Estimates for ideal, clean interfaces

orthorhombic ZrGe(010) deposited on cubic InTe(100) / ML-estimated r²SCAN+rVV10 / work of separation: 1.37 J m⁻²
cubic Mg2Sn(111) deposited on hexagonal Al5C3N(0001) / ML-estimated r²SCAN+rVV10 / work of separation: 0.64 J m⁻²
hexagonal SrAg5(0001) deposited on cubic NdSe(100) / ML-estimated r²SCAN+rVV10 / work of separation: 1.22 J m⁻²
tetragonal IrO2(110) deposited on monoclinic TaTe2(20-1) / ML-estimated r²SCAN+rVV10 / work of separation: 0.94 J m⁻²